ML-r²SCAN gives Ge35Sb15Te50 glass (at.%) (remark: a learned potential made the glass) a static dielectric constant of 38.0.

ML-HSE06 gives Zn_N in BaSi6N8 (Imm2, #44) (remark: further charges may be stable) a transition level above valence band (+1/0) of 2.78 eV.

ML-PBEsol gives Hf3Zn5Co4Pd (P4/mmm) a phonon-limited resistivity at 300 K of 23.5 μΩ cm.

ML-r2SCAN+rVV10 gives GaIrS3 (P21/m, #11) a mean electron mass of 0.99 m_e.

ML-r2SCAN and r2SCAN+rVV10 predicts that Rb2Mg5Te6S (R3m, #160) has a static permittivity of 8.3.

ML-r²SCAN predicts that a (11-22) slab of Hf3Sc3V4Ge6 (P63/mcm, #193) has a work function of 3.87 eV.

ML-r2SCAN with HSE06 band edges gives Fe_Si in CrSi2 (chromium disilicide) (P6222, #180) (in the growth that favours it most) (remark: further charges may be stable) a formation energy with Fermi level in mid gap of 1.76 eV.

ML-r²SCAN gives Y6NiPd (Pmc21, #26) a plasma frequency of 1.48 eV.

ML-r²SCAN predicts that Y3Ti on amorphous HfSiO4 (remark: a learned potential made the glass; this method failed a lab check) has an effective work function of 3.70 eV.

ML-r2SCAN with HSE06 band edges predicts that a film of AuCu on CdS (000-1) (remark: this method failed a lab check) has an electron barrier of 0.46 eV.

ML-r2SCAN+rVV10 predicts that V_Se× in spinel MgAl2Se4 (Se-rich) has a defect formation energy of 3.85 eV.

an ML model of a dielectric-dependent hybrid+SOC predicts that the junction between AgTaO3 and Sr0.5Ca0.5HfO3, strained to Na0.5Ag0.5NbO3 (001) (remark: this method failed a lab check) has a hole barrier from the first layer into the second of 1.01 eV.

ML-r2SCAN+rVV10 predicts that monolayer SnO on Nb2CS2 has a unrelaxed work of separation of 0.27 J/m².

ML-r²SCAN predicts that Ni58Mo33Ta9 glass (at.%) (remark: a learned potential made the glass; the modulus is about 15% above a fully relaxed glass's) has a Young's modulus of 156 GPa.

ML-HSE06 predicts that MgSb2S4 (R-3m, #166) has an electronic permittivity of 9.8.

ML-r²SCAN predicts that Hf2VB4 (Immm, #71) has a plasma frequency of 3.64 eV.